Machine-learning estimates, not calculations

When I-42d MgSiAs2(110) with a Pmmn CuTe(001) overlayer is calculated with ML-r²SCAN+rVV10 (remark: this method failed a lab check: work of separation), the ideal work of separation (W_sep) is 0.19 J/m².
We ran ML-r²SCAN+rVV10 on Mg(0001)/tugarinovite-type WO2(111) (remark: this method has passed no lab check, and failed one on pairs that react) and found that its separation work is 1.54 J/m².
We ran ML-r²SCAN+rVV10 on Pm-3m LuPd(100) with a Fm-3m Ag(111) overlayer and found that its ideal work of separation (W_sep) is 2.65 J/m².
We ran ML-r²SCAN+rVV10 on Pm-3m LuPd(110) with a P63/mmc Tc(0001) overlayer and found that its ideal work of separation (W_sep) is 3.71 J/m².
We ran ML-r²SCAN+rVV10 on NiAl(110) on TiSi2(010) (C54 structure) (remark: this method has passed no lab check, and failed one on pairs that react) and found that its separation work is 2.83 J/m².
We ran ML-r²SCAN+rVV10 on Pbam Ru5Si3(110) with a P63/mmc Mg(0001) overlayer and found that its ideal work of separation (W_sep) is 3.02 J/m².
We ran ML-r²SCAN+rVV10 on P213 RhSi(111) on I4/mmm Mn2Au(001) and found that its ideal work of separation (W_sep) is 3.63 J/m².
When I4/mcm Ta2Ni(211) with a P63/mcm Zr5Al3C(10-11) overlayer is calculated with ML-r²SCAN+rVV10, the ideal work of separation (W_sep) is 4.25 J/m².
We ran ML-r²SCAN+rVV10 on AgMg(110)/monoclinic tungsten trioxide-type WO3(010) (remark: this method failed a lab check: a work of adhesion's change between two substrates) and found that its separation work is 1.28 J/m².
When P63/mmc Lu(10-10) on Fm-3m AgCl(100) is calculated with ML-r²SCAN+rVV10 (remark: this method failed a lab check: work of separation), the ideal work of separation (W_sep) is 2.58 J/m².
When P-3m1 Hf2N2S(0001) with an Immm CsS(010) overlayer is calculated with ML-r²SCAN+rVV10, the ideal work of separation (W_sep) is 0.47 J/m².
When Pm-3m LaZn(100) with a Cmcm ScSi(010) overlayer is calculated with ML-r²SCAN+rVV10, the ideal work of separation (W_sep) is 2.08 J/m².
We ran ML-r²SCAN+rVV10 on I-42d CuInTe2(001) with a P42/mnm MnO2(100) overlayer and found that its ideal work of separation (W_sep) is 0.86 J/m².
When TiAl(101)/zircon-type YVO4(110) is calculated with ML-r²SCAN+rVV10 (remark: this method failed a lab check: a work of adhesion's change between two substrates), the separation work is 1.74 J/m².
When P4/mmm BaNb4O6(001) with an I4/mcm Zr2Ni(101) overlayer is calculated with ML-r²SCAN+rVV10, the ideal work of separation (W_sep) is 2.56 J/m².
We ran ML-r²SCAN+rVV10 on I4/mcm CuAl2(211) on P-3m1 Ag2F(01-11) and found that its ideal work of separation (W_sep) is 2.17 J/m².
When P63/mmc AlTi4N3(0001) on Pbcn Mo2C(010) is calculated with ML-r²SCAN+rVV10, the ideal work of separation (W_sep) is 5.08 J/m².
When Cmcm Fe3Al2Si4(010) on Im-3m V(110) is calculated with ML-r²SCAN+rVV10, the ideal work of separation (W_sep) is 3.84 J/m².
We ran ML-r²SCAN+rVV10 on R3m InSe(0001) with a Cmcm TiSi2(021) overlayer (remark: this method failed a lab check: work of separation) and found that its ideal work of separation (W_sep) is 0.27 J/m².
We ran ML-r²SCAN+rVV10 on Pm-3m MgAg(110) with a P4/nmm ZrS(001) overlayer and found that its ideal work of separation (W_sep) is 0.83 J/m².
We ran ML-r²SCAN+rVV10 on Ga(010)/HfO2(111) (baddeleyite type) (remark: this method failed a lab check: a work of adhesion's change between two substrates) and found that its separation work is 0.67 J/m².
We ran ML-r²SCAN+rVV10 on P43212 SiO2(001) with a Fd-3m MgSc2S4(100) overlayer and found that its ideal work of separation (W_sep) is 2.79 J/m².
When Pm-3m YPt3(110) with a Pm-3m FeNi3(100) overlayer is calculated with ML-r²SCAN+rVV10, the ideal work of separation (W_sep) is 4.2 J/m².
When P63/mmc TiSe(10-10) with a Fm-3m LaH2(110) overlayer is calculated with ML-r²SCAN+rVV10, the ideal work of separation (W_sep) is 0.99 J/m².